Formula & Theory & Remark & Formation energy per atom [eV per atom] \\
\hline
a-InBaYON (29.6 at.% In, 15 at.% Ba, 3.9 at.% Y, 24.2 at.% O and 27.3 at.% N) & ML-r2SCAN+rVV10 & a learned potential made the glass & -1.33 \\